Compound & Functional & Remark & Result \\
\hline
SiGe (Ge content 56.25%)–SiGe (Ge content 21.875%) heterointerface (substrate: Si$_{0.5}$Ge$_{0.5}$(001)) & ML-HSE06+SOC & this method failed a lab check & valence band step from Si$_{0.78125}$Ge$_{0.21875}$ to Si$_{0.4375}$Ge$_{0.5625}$ 0.22 eV \\
InGaSb (In content 43.75%)–In$_{0.5}$Al$_{0.25}$Ga$_{0.25}$As heterointerface (substrate: InP(110)) & ML-HSE06+SOC & this method failed a lab check & valence band step from In$_{0.5}$Al$_{0.25}$Ga$_{0.25}$As to In$_{0.4375}$Ga$_{0.5625}$Sb 1.21 eV \\